Learned estimates of DFT results for known or invented materials (not simulated directly)

AcScO3 (space group No. 221)
functional: ML-r²SCAN+U
shear modulus: 104 GPa

Mn in the Au matrix (T = 700 K)
functional: ML-r2SCAN
free energy of segregation to grain boundaries: -0.05 eV

Na2O (space group P-3m1)
functional: ML-r²SCAN+rVV10
predicted band gap: 2.33 eV

BiSc2F3 (space group Cmcm)
functional: ML-r²SCAN+rVV10
bulk modulus: 60 GPa

Cs3Ir2H9 (space group P63/mmc)
functional: ML-r2SCAN
shear modulus: 6.8 GPa

Sc5Pd2RhSe12 (space group No. 5)
functional: ML-r²SCAN+rVV10
bulk modulus: 61 GPa

PtTe–ML GaSe interface
functional: ML-r²SCAN+rVV10
unrelaxed work of separation: 0.28 J/m²

(301)-oriented LuCr2La4 surface (space group No. 139)
functional: ML-r2SCAN
work function: 2.97 eV

NbBO4 (space group No. 88)
functional: ML-r2SCAN
shear modulus: 143 GPa

amorphous Al67Ni33 oxide
functional: ML-r²SCAN+rVV10
remark: a learned potential made the glass
Young's modulus: 144 GPa

MgAl2C2 (space group P63mc), (10-10) surface, from the bulk band edges
functional: ML-r2SCAN
ionization energy: 3.69 eV

a-Si0.52Al0.4Ti0.08O1.8
functional: an ML model of a learned potential
density: 2.45 g/cm³

Nb2Al6Cu3 (space group No. 164)
functional: ML-r²SCAN, quasi-harmonic to first order
mean linear thermal expansion at 300 K by r2SCAN: 10.7 10⁻⁶/K

interface of AlSb0.4375As0.5625 with In0.625Al0.25Ga0.125Sb on a (001) GaP0.0625Sb0.9375 substrate
functional: ML-HSE06 with spin–orbit coupling
remark: this method failed a lab check
hole barrier from the first layer into the second: -0.76 eV

film of FeGe on AlAs(001)
functional: ML-r2SCAN
interface energy: 1.67 J/m²

a-Si0.45C0.35P0.2 (ρ = 2.112 g/cm³)
functional: ML-r²SCAN+rVV10
remark: a learned potential made the glass
Young's modulus: 121 GPa